Values estimated by a neural network for materials that may not exist.

## iodine monobromide (space group Cmcm)
ML-r²SCAN+rVV10 shifted to the HSE06 gap results
refractive index along the c axis at 589 nm: 3.88

## La₂TiO₅(001)/ScAl₃(100)
ML-r²SCAN+rVV10 results
minimum distance across the interface d_min: 1.93 Å

## Th₂PdAl₄Ge₂ (space group I4/mmm)
ML-r2SCAN meta-GGA results
energy width ΔE of the hyperbolic window: 0.000 eV

## NaCH₂ON₅·2H₂O (space group C2/c)
ML-r2SCAN meta-GGA results
specific heat cv at 298 K: 1.17 kJ/(kg K)

## Ca₇La₇YSc₂In (space group P4/mmm)
ML-r2SCAN meta-GGA results
resistivity × MFP along the best axis: 29.3 ×10⁻¹⁶ Ω m²

## LaZn₂Br₃Cl₄ (space group Amm2)
ML-r²SCAN + SOC results
coefficient α of the SOC-induced valence-band spin splitting: 0.0940 eV Å

## Sr₃Ca₃BeZnS₈ (space group P2₁)
ML-r2SCAN meta-GGA results
hole polaron binding energy: 103 meV

## Al₂₇As₂₆N (space group P1), N vacancy, in the growth that favours it most
ML-r²SCAN with HSE06 band edges results
remark: further charges may be stable
formation energy (charge 0, Fermi level at VBM): 1.77 eV

## RaScAlS₄ (space group Imma)
ML-r²SCAN and PBEsol+U results
IR intensity of the most intense mode: 855 km/mol

## Nb₂P (space group Pnma)
ML-r2SCAN meta-GGA results
longitudinal speed of sound: 6.83 km s⁻¹

## Mn₁₀H₁₃F₂NO₄ (space group P-1)
ML-r²SCAN+rVV10 shifted to the HSE06 gap results
direct absorption onset at α = 1 μm⁻¹: 2.42 eV

## SnSi₂O₆ (space group C2/c)
ML-r2SCAN meta-GGA results
effective mass of the electron polaron: 0.70 m_0